Rough figures, taken from calculations and perturbed at random.

With the approximate hybrid DFT (HSE06) functional, the charge-state transition level (0/-) under the CBM for Al on Hf's site next to Nb on Hf's site in monoclinic HfO2 (P21/c) works out to 1.6 eV.
Q: What is the approximate hybrid DFT (HSE06) charge-state transition level (2+/0) under the CBM for the F-Ga pair (F_C–Ga_Si) in 4H-carborundum? A: about 1.31 eV.
The charge-state transition level (5+/4+) under the CBM for the C-vacancy pair (C_N–Vac_Al) in wurtzite aluminium nitride (remark: C_N–v_Al(+5) can rearrange into a lower defect; C_N–v_Al(+5) may not be converged; C_N–v_Al(+4) can rearrange into a lower defect; C_N–v_Al(+4) may not be converged; C_N–v_Al can rearrange into a lower defect), according to approximate hybrid DFT (HSE06), is about 5.6 eV.
Property: charge-state transition level (0/2-) under the CBM; system: the Mg-Si pair (Mg_Sc–Si_Sc) in cubic scandium sesquioxide (Ia-3, No. 206); approximate hybrid DFT (HSE06) value: 0.30 eV.
The value we adopt for the approximate hybrid DFT (HSE06) charge-state transition level (2-/4-) under the CBM of C on O's site next to C on O's site in HfZrO4 (Pc, an ordered alloy) (remark: a level of C_O–C_O may be missing) is 0.1 eV.
The short answer is that the approximate hybrid DFT (HSE06) charge-state transition level (+/0) under the CBM for a Mg atom occupying a Ge lattice site (Mg_Ge) in quartz-type germanium(IV) oxide (remark: the host may rearrange around Mg_Ge(0); the host may rearrange around Mg_Ge(+1)) is about 4.8 eV.
The value we adopt for the approximate hybrid DFT (HSE06) charge-state transition level (3+/2+) under the CBM of the P-vacancy pair (P_C–Vac_C) in 4H-carborundum is 2.03 eV.
Question: For Cl on S's site next to Ta on Mo's site in 2H-MoS2 (P63/mmc), what is the charge-state transition level (0/-) under the CBM in approximate hybrid DFT (HSE06)? Answer: about 0.0 eV.
Going by approximate hybrid DFT (HSE06), the charge-state transition level (4+/2+) under the CBM for C on O's site next to F on O's site in HfO2 (Pca21) should be about 3.05 eV.
Estimated charge-state transition level (0/-) under the CBM for a beryllium–oxygen divacancy (Vac_Be–Vac_O) in wurtzite beryllium monoxide (P63mc, No. 186) (approximate hybrid DFT (HSE06)): about 4.0 eV.
We consider C on O's site next to Ca on Zr's site in monoclinic ZrO2 (P21/c) (remark: the host may rearrange around C_O–Ca_Zr(+1)), for which the approximate hybrid DFT (HSE06) charge-state transition level (+/-) under the CBM is 1.78 eV.
The approximate hybrid DFT (HSE06) prediction for the charge-state transition level (+/0) under the CBM of Ga on Hf's site next to W on Hf's site in HfZrO4 (Pc, an ordered alloy) (remark: a level of Ga_Hf–W_Hf may be missing) is about 2.65 eV.
Within approximate hybrid DFT (HSE06), the charge-state transition level (0/-) under the CBM for the S–vacancy pair (S_Si–Vac_Si) in diamond cubic elemental silicon comes to -0.27 eV.
If approximate hybrid DFT (HSE06) is used for the C-Cl pair (C_O–Cl_O) in m-zirconium(IV) oxide (remark: a level of C_O–Cl_O may be missing), the resulting charge-state transition level (4+/3+) under the CBM is about 2.77 eV.
Turning to the Zr-vacancy pair (Zr_Si–Vac_Si) in alpha-quartz silicon(IV) oxide (P3221, No. 154) (remark: Zr_Si–v_Si(-2) can rearrange into a lower defect; Zr_Si–v_Si(-2) may not be converged; Zr_Si–v_Si can rearrange into a lower defect), the approximate hybrid DFT (HSE06) charge-state transition level (-/2-) under the CBM amounts to 2.33 eV.
Within approximate PBE0, the charge-state transition level (-/3-) under the CBM for the Ba-Li pair (Ba_Hf–Li_i) in monoclinic hafnium(IV) oxide (P21/c, No. 14) (remark: at or just beyond a band edge in HSE06) comes to about -0.01 eV.
